Estimates for ideal, clean interfaces

With ML-predicted r2SCAN+rVV10, we obtain for Fd-3m Bi2Ru2O7(110) on Fm-3m Ni(100) a work of separation W_sep of 2.54 J/m^2. With ML-predicted r2SCAN+rVV10, we obtain for Fm-3m TiN(100) grown on I-42d SiO2(001) (remark: this method failed a lab check: work of separation) a work of separation W_sep of 1.55 J/m^2. Calculations on P4/mmm TiAl(101) on I41md NbP(001) with ML-predicted r2SCAN+rVV10 yield a work of separation W_sep of 4.02 J/m^2. Calculations on Fm-3m YH2(111) grown on R-3m PtTe(0001) with ML-predicted r2SCAN+rVV10 yield a work of separation W_sep of 1.12 J/m^2.